| Formula | Space group | System | Method | Remark | VBM depth below vacuum [eV] |
|---|---|---|---|---|---|
| Ca4HgCl8 | #12 | (001) surface, from the bulk band edges | ML-r2SCAN+rVV10 | - | 6.72 |
| Cs2MoI4 | #139 | (101) surface, from the bulk band edges | ML-r2SCAN+rVV10 | - | 4.57 |
| BaRaTcIrO6 | #4 | (101) surface, from the bulk band edges | ML-r²SCAN | - | 3.18 |
| VPbO3 | #167 | (10-14) surface, from the bulk band edges | ML-r2SCAN+U | - | 5.08 |
| LiBaInO3 | #11 | (10-2) surface, from the bulk band edges | ML-HSE06 | - | 4.97 |
| InAlP2 | #122 | (001) surface, from the bulk band edges | ML-r²SCAN | - | 5.43 |
| RbAg3Se2 | #12 | (20-1) surface, from the bulk band edges | ML-HSE06 | - | 4.52 |
| Ba2H3I | #164 | (0001) surface, from the bulk band edges | ML-r²SCAN | - | 5.16 |
| BeAl2SnP4 | #121 | (001) surface, from the bulk band edges | ML-HSE06 | - | 5.64 |
| RbC2B7O6 | P-1 | (100) surface, from the bulk band edges | ML-r²SCAN | - | 4.68 |
| CaMg2As2 | #164 | (10-11) surface, from the bulk band edges | ML-r²SCAN | - | 3.87 |
| Pb2Pr2O7 | Fd-3m | (100) surface, from the bulk band edges | ML-r2SCAN+U | 4f levels left out | 5.00 |
| Eu2MnSi2O7 | P-421m | (301) surface, from the bulk band edges | ML-r2SCAN+U | - | 3.13 |
| Ga4AlN5 | #119 | (114) surface, from the bulk band edges | ML-HSE06 | - | 6.52 |
| BaSbSe2F | #146 | (10-11) surface, from the bulk band edges | ML-HSE06 | - | 5.19 |
| Mg2InTaN4 | Pmn21 | (010) surface, from the bulk band edges | ML-HSE06 | - | 5.80 |
| Li2Al3Co3H4S8O4 | #7 | (010) surface, from the bulk band edges | ML-r2SCAN+U | - | 5.66 |
| Ca2ZnCrN4 | #31 | (110) surface, from the bulk band edges | ML-r²SCAN | - | 3.08 |
| IrN3F3 | #19 | (201) surface, from the bulk band edges | ML-HSE06 | - | 8.43 |
| NbAsO5 | #62 | (011) surface, from the bulk band edges | ML-HSE06 | - | 10.35 |
| Cd2Ge3O8 | #12 | (001) surface, from the bulk band edges | ML-HSE06 | - | 7.09 |
| SrGa2SiO6 | #14 | (010) surface, from the bulk band edges | ML-r²SCAN | - | 7.46 |
| SnO2 | #225 | (111) surface, from the bulk band edges | ML-HSE06 | - | 8.86 |
| Rb6MgZn3S13 | #115 | (001) surface, from the bulk band edges | ML-r²SCAN | - | 3.49 |
| LiCoBr2Cl | #2 | (01-1) surface, from the bulk band edges | ML-r2SCAN+U+rVV10 | - | 7.29 |
| Y2Te3MoAu3O3 | #143 | (2-1-11) surface, from the bulk band edges | ML-r2SCAN+U | - | 4.52 |
| Al2TiO5 | #55 | (110) surface, from the bulk band edges | ML-HSE06 | - | 8.27 |
| MgGa2TiN4 | I-42m | (101) surface, from the bulk band edges | ML-HSE06 | - | 5.83 |
| Mg9Ge5 | #176 | (0001) surface, from the bulk band edges | ML-HSE06 | - | 3.46 |
| Ba12Zr9Mo2O36 | #65 | (151) surface, from the bulk band edges | ML-HSE06 | - | 5.78 |
| WO(NbO4) | Pna21 | (100) surface, from the bulk band edges | ML-r2SCAN+U | - | 6.29 |
| LuVO4 | P6222 | (10-10) surface, from the bulk band edges | ML-HSE06 | - | 9.14 |